ErOsIr intermetallic (Imma) was studied in ML-r²SCAN, where its energy of formation equals -0.66 eV/atom.

Within ML-HSE06, LiCrTiO4 (I41/amd) is found to have an electronic permittivity of 4.41.

Ir2Si(010) with a CaF2(110) overlayer was studied in ML-r2SCAN+rVV10 (remark: this method failed a lab check), where its work of separation equals 0.75 J/m².

the Ag(111)/monolayer GaS junction was studied in ML-r2SCAN+rVV10, where its unrelaxed work of separation equals 0.44 J/m².

amorphous Sn36In34Hf19Ga11 oxide was studied in ML-r2SCAN+rVV10 (remark: a learned potential made the glass), where its Young's modulus equals 123 GPa.

Within ML-r²SCAN, crystalline Mn3Ta on an a-ZrO2 substrate (remark: a learned potential made the glass) is found to have a unrelaxed work of separation of 3.56 J/m².

Within ML-r²SCAN, the (101) facet of thulium cobalt palladium oxide (Tm2Co3Pd2O12) (P2_1) (remark: 4f levels left out) is found to have an ionization energy of 5.93 eV.

The (012) facet of barium strontium silicide (Ba2Sr3Si4) (P2_1/c) was studied in an ML model of the study of adsorption in HSE06+D4 (starting from r2SCAN's structures), where its adsorption energy of H by HSE06+D4 equals -0.77 eV.